Rough figures, taken from calculations and perturbed at random.

Property: migration barrier E$_m$ in the [0 0 1] direction; system: diffusion of interstitial Be in orthorhombic disilicon dinitride oxide (Cmc2$_1$, orthorhombic, q=+2); approximate r²SCAN value: about 0.97 eV.
Turning to C on O's site next to Ca on Ga's site in beta-Ga2O3 (C2/m) (remark: the host may rearrange around C_O–Ca_Ga(+1)), the approximate HSE (0/+) thermodynamic transition level below the conduction band edge amounts to 1.7 eV.
The entry for a Ca-for-Al substitution neighboring a Zn-for-Al substitution in α-alumina records the approximate HSE complex binding energy (> 0 is attractive) for neutral defects as 0.84 eV.
For a system consisting of the Sc-for-Al or Sc-for-In substitution at the heterointerface of In$_{0.5}$Al$_{0.5}$As on (001)-oriented InP (2D concentration of 0.72×10¹⁴ atoms per cm²), the approximate r²SCAN impurity segregation energy (interface minus bulk In$_{0.5}$Al$_{0.5}$As) is about -0.22 eV.
Approximate HSE06 + spin-orbit coupling predicts the barrier height for holes going from Al$_{0.75}$Ga$_{0.25}$Sb to In$_{0.25}$Ga$_{0.75}$Sb for Al$_x$Ga$_{1-x}$Sb (x = 0.75)/In$_x$Ga$_{1-x}$Sb (x = 0.25), strained to InAs (001) to be about -0.50 eV.
As for Ge in place of Al or Ga at the interface of Al0.25Ga0.75As on GaAs(001) (0.78×10¹⁴ per cm²), the impurity segregation energy (interface minus bulk GaAs) with approximate r²SCAN comes out at about -0.04 eV.
The value we adopt for the approximate r²SCAN lowest energy found relative to the nearest-neighbour configuration for defects 4.43 Å apart in charge state -1 of a C-for-O substitution neighboring a Ta-for-Hf substitution in ordered Hf$_{0.5}$Zr$_{0.5}$O$_2$ (Pc, monoclinic, ordered alloy) is about 0.91 eV.
